# Surrogate-model predictions for known or invented materials

| Crystal | Symmetry | Method | Remark | Estimated band gap [eV] |
|---|---|---|---|---|
| monoclinic PtAuS2O8 | C2/m | ML-HSE06 | - | 1.9 |
| tetragonal AgKC2 | P4/mmm | ML-HSE06 | - | 3.2 |
| KInGe2O6 | C2/c | ML-HSE06 | - | 4.3 |
| monoclinic Co6Fe16Ga3Sb24 | P2_1/m | ML-HSE06 | - | 0.0 |
| orthorhombic silver tellurate (Ag2TeO4) | Pbcn | ML-HSE06 | - | 1.3 |
| Ga2RbMoCl6 | Fm-3m | ML-HSE06 | - | 3.4 |
| trigonal TaCu2F8 | P-3m1 | ML-HSE06 | - | 0.0 |
| As2Cl4 | P21/c | an ML model of an optimally tuned hybrid | - | 4.0 |
| cubic In2V6Ba | P4_332 | ML-HSE06 | - | 0.0 |
| orthorhombic AgIr2Ca6 | Immm | ML-HSE06 | - | 0.0 |
| tetragonal GaKSe2 | I-4m2 | ML-HSE06 | - | 2.1 |
| monoclinic Al3LaO6 | Cc | ML-HSE06 | - | 5.9 |
| Cs4HgIn12Sb6As4 | R-3 | ML-HSE06 | - | 0.5 |
| monoclinic LuSb3O6 | Pc | ML-HSE06 | - | 3.3 |
| Ba7TiO9 | P312 | ML-HSE06 | - | 3.6 |
| orthorhombic Hg2Cd6Ca15PoTe22 | Pbcm | ML-HSE06 | - | 1.4 |
| monoclinic WNbGaO6 | Cc | ML-HSE06 | - | 2.2 |
| trigonal AuCoO3 | P3_121 | ML-HSE06 | - | 2.4 |
| C10H3Br2Cl2IN2 | P1 | ML-HSE06 | - | 3.7 |
| orthorhombic HoRhY2Te5 | Cmc2_1 | ML-HSE06 | 4f levels left out | 0.0 |
| Ca3La2Na3IrF18 | P1 | ML-PBE0 | - | 5.5 |
| orthorhombic Ga3K4Si4 | Imm2 | ML-HSE06 | - | 0.0 |
| monoclinic MoAlHf2AsO9 | P2_1/m | ML-HSE06 | - | 1.9 |
| tetragonal NH4AuWSe4 | I-4 | ML-DD-r2SCANH with spin-orbit coupling | - | 1.9 |
| MgSi2B12 | Pbam | ML-HSEsol | - | 2.4 |
| LiInGeO4 | Imma | ML-HSE06 | - | 4.1 |
| SrScNpO6 | P-31c | ML-HSE06 | - | 3.2 |
| monoclinic Y4PNSe2 | P2/m | ML-HSE06 | - | 0.0 |
| monoclinic Ag3LaAs2F16 | C2/c | ML-HSE06 | - | 4.2 |
| triclinic Ta2CuF12 | P-1 | ML-HSE06 | - | 5.0 |
| MnSiTe3 | P-31c | ML-HSE06+D3 | - | 0.1 |
| C12H16N2O4Se | C2 | ML-HSE06 | - | 4.7 |